Estimated by a model fitted to DFT

polar orthorhombic hafnium(IV) oxide (Pca2₁), O self-interstitial adjacent to a Lu substitutional on Hf | estimated HSE06 hybrid DFT (remark: shallow levels aren't counted) | double donor level (+/2+) above Ev: 0.52 eV